ML-DFT-r2SCAN predicts that PbNaRbF6 [P-31c] has a CB1–CB2 separation of 0.2 eV.
ML-DFT-r2SCAN gives V2YAcO8 [I-4m2] a lattice contribution to the static dielectric constant of 8.
ML-DFT-r2SCAN gives La3YbMg2InPd4 [Ima2] a λ at the reflectance dip of 425 nm.
ML-DFT-r2SCAN predicts that Eu5SiSn2H [I-42m] has a total magnetic moment per atom of 2.29 μB per atom.